Estimated by a model fitted to DFT

compound & functional & remark & interfacial work of separation [J/m2] \\
\hline
film of PaN(100) (Fm3̄m) on Co₂MnGe(111) (Fm3̄m) & ML-estimated r2SCAN+rVV10 & - & 3.54 \\
film of MgAu(111) (Pm3̄m) on Ho(0001) (P6₃/mmc) & ML-estimated r2SCAN+rVV10 & - & 2.83 \\
film of FePt(101) (P4/mmm) on Ge(110) (Fd3̄m) & ML-estimated r2SCAN+rVV10 & this method failed a lab check: work of separation & 2.52 \\
film of PtGe(011) (Pnma) on IrGe(011) (Pnma) & ML-estimated r2SCAN+rVV10 & - & 3.13 \\
Fddd TiSi2(111) on P4/mmm PdHg(101) & ML-estimated r2SCAN+rVV10 & - & 2.09 \\
Aea2 Si2CN4(100) on R-3c AlF3(11-20) & ML-estimated r2SCAN+rVV10 & - & 1.28 \\
film of SnS(100) (Pnma) on Nd₂O₂Se(0001) (P3̄m1) & ML-estimated r2SCAN+rVV10 & - & 0.51 \\
film of SiC₂N₄(111) (Pn3̄m) on BaAl₂O₄(0001) (P6₃22) & ML-estimated r2SCAN+rVV10 & - & 1.54 \\
film of ScS(100) (Fm3̄m) on Lu₂Ti₂O₇(100) (Fd3̄m) & ML-estimated r2SCAN+rVV10 & this method failed a lab check: work of separation & 1.38 \\
Pnma Fe3C(010) on Fm-3m PtIn2(111) & ML-estimated r2SCAN+rVV10 & - & 2.62 \\
film of PaAs₂(001) (P4/nmm) on TbTe(100) (Fm3̄m) & ML-estimated r2SCAN+rVV10 & - & 0.92 \\
film of CsPbF₃(100) (Pm3̄m) on OsSb₂(101) (Pnnm) & ML-estimated r2SCAN+rVV10 & - & 0.75 \\
film of Ag(110) (Fm3̄m) on GdScO₃(001) (Pnma) & ML-estimated r2SCAN+rVV10 & this method failed a lab check: work of separation & 1.08 \\
Pm-3m LaMg(100) on P4/mbm Hf3Si2(100) & ML-estimated r2SCAN+rVV10 & - & 2.4 \\
film of SrSi₆N₈(110) (Imm2) on CaF₂(110) (Fm3̄m) & ML-estimated r2SCAN+rVV10 & - & 1.01 \\
P63/mmc NbSe2(0001) on P4/mbm Hf3Si2(110) & ML-estimated r2SCAN+rVV10 & - & 2.71 \\